Estimates for ideal, clean interfaces

Q: What does surrogate r²SCAN+rVV10 give for MnPd(001) on top of Pt(111)?
A: The separation work is 4.76 J/m2.

Q: What does surrogate r²SCAN+rVV10 give for cubic ZnS(110) on top of Ga2AsP(100) [zincblende (110)]?
A: The separation work is 1.6 J/m2.

Task: estimate the surrogate r²SCAN+rVV10 result for PdCoO2(01−12) (delafossite type) with a Ba(110) overlayer (remark: this method has passed no lab check, and failed one on pairs that react).
Answer: ideal work of separation (W_sep) 2.21 J/m2

Q: What does surrogate r²SCAN+rVV10 give for AgBr(100) on top of SrTa2O6(100)?
A: The separation work is 0.53 J/m2.

Task: estimate the surrogate r²SCAN+rVV10 result for NaYS2(10-14) on top of SrHCl(001).
Answer: separation work 0.76 J/m2

Task: estimate the surrogate r²SCAN+rVV10 result for Pm-3n V3Si(110) on Pm-3m LaPd3(110).
Answer: separation work 4.26 J/m2

Q: What does surrogate r²SCAN+rVV10 give for Ti2AlN(0001) on top of hexagonal NbN(10-10)?
A: The separation work is 4.94 J/m2.

Task: estimate the surrogate r²SCAN+rVV10 result for Cmcm CaAg(010) on Pnma NiGe(101).
Answer: separation work 2.09 J/m2

Q: What does surrogate r²SCAN+rVV10 give for Pbcn FeAl3Si2(110) on P63/mmc Tl(10-11)?
A: The separation work is 1.14 J/m2.

Q: What does surrogate r²SCAN+rVV10 give for BaMg2Sb2(0001) on top of CaMg2Bi2(0001)?
A: The separation work is 1.3 J/m2.

Task: estimate the surrogate r²SCAN+rVV10 result for P4/mmm TiAlN2(110) [rock salt (100)] on Pca21 PtGeSe(100) (remark: this method failed a lab check: work of separation).
Answer: separation work 1.93 J/m2

Task: estimate the surrogate r²SCAN+rVV10 result for P6/mmm NbB2(0001) on P21/c MoO2(10-1).
Answer: separation work 3.74 J/m2

Q: What does surrogate r²SCAN+rVV10 give for Rh(100) on top of W2C(010)?
A: The separation work is 5.56 J/m2.

Task: estimate the surrogate r²SCAN+rVV10 result for LaGa2(10-12) on top of NbPd3(001).
Answer: separation work 2.94 J/m2

Q: What does surrogate r²SCAN+rVV10 give for TaMoN(001) on top of CaSnF6(11-20) (remark: this method failed a lab check: work of separation)?
A: The separation work is 1.24 J/m2.

Task: estimate the surrogate r²SCAN+rVV10 result for NbAu2(10-11) on top of RuSi(110) (remark: this method failed a lab check: work of separation).
Answer: separation work 3.42 J/m2

Q: What does surrogate r²SCAN+rVV10 give for ZrRh3(111) on top of SrZnO2(001) (remark: this method failed a lab check: work of separation)?
A: The separation work is 2.14 J/m2.

Q: What does surrogate r²SCAN+rVV10 give for Fe(110) on top of BeSe(110) (remark: this method failed a lab check: work of separation)?
A: The separation work is 1.49 J/m2.

Q: What does surrogate r²SCAN+rVV10 give for I41md NbAs(103) on Pnma Rb2ZnCl4(001) (remark: this method failed a lab check: work of separation)?
A: The separation work is 0.36 J/m2.

Task: estimate the surrogate r²SCAN+rVV10 result for NiSi(210) (MnP type) with a Cd(0001) overlayer (remark: this method has passed no lab check, and failed one on pairs that react).
Answer: ideal work of separation (W_sep) 1.83 J/m2

Task: estimate the surrogate r²SCAN+rVV10 result for FePt(101) on top of Lu(10-11).
Answer: separation work 4 J/m2

Task: estimate the surrogate r²SCAN+rVV10 result for NdOBr(001) on top of NdScO3(101).
Answer: separation work 0.58 J/m2

Q: What does surrogate r²SCAN+rVV10 give for Ta(110) on top of MgO(100) (remark: this method failed a lab check: work of separation)?
A: The separation work is 0.9 J/m2.

Task: estimate the surrogate r²SCAN+rVV10 result for LiPb(01-12) on top of YB2(10-11).
Answer: separation work 1.45 J/m2

Q: What does surrogate r²SCAN+rVV10 give for Fm-3m TaN(100) on P6/mmm ZrB2(0001)?
A: The separation work is 4.48 J/m2.

Q: What does surrogate r²SCAN+rVV10 give for C2/m Pt3Si(11-1) on Fm-3m Al(111)?
A: The separation work is 3.74 J/m2.

Task: estimate the surrogate r²SCAN+rVV10 result for I41/amd Sn(100) on Fd-3m Si(110) (remark: this method failed a lab check: work of separation).
Answer: separation work 1.65 J/m2

Q: What does surrogate r²SCAN+rVV10 give for Pm-3m Cu3Au(100) on Cmcm SnSe(010) (remark: this method failed a lab check: work of separation)?
A: The separation work is 1.38 J/m2.

Task: estimate the surrogate r²SCAN+rVV10 result for TaGe2(10-10) on top of SrGd2O4(001) (remark: this method failed a lab check: work of separation).
Answer: separation work 1.78 J/m2

Q: What does surrogate r²SCAN+rVV10 give for β-Co(110) on top of zinc-blende BN(100) (remark: this method failed a lab check: work of separation)?
A: The separation work is 4.41 J/m2.

Q: What does surrogate r²SCAN+rVV10 give for LaMg(111) on top of ZrIr3(111)?
A: The separation work is 3.72 J/m2.

Q: What does surrogate r²SCAN+rVV10 give for YPd3(111) on top of HfSiS(001)?
A: The separation work is 1.44 J/m2.